Approximate values from a learned model for materials that may not exist (not simulated directly)

- NdLuF6 (P321, No. 150), S_F center: ML-hybrid DFT (HSE06) (remark: further charges may be stable; 4f levels left out) E(+/0) - E_VBM 3.90 eV
- Y11FeF36 (P1, No. 1), F_Y center: ML-r²SCAN+rVV10 with HSE06 band edges (remark: further charges may be stable) E(+/0) - E_VBM 1.47 eV